Surrogate-model predictions

surrogate r²SCAN+rVV10 gives Cmmm Nb5B6(010) on P63/mmc Ti2GaC(10-10) an ideal work of separation (W_sep) of 4.13 J/m².
surrogate r²SCAN+rVV10 gives Nb4AlC3(0001) grown on LuPd(110) an ideal work of separation (W_sep) of 3.3 J/m².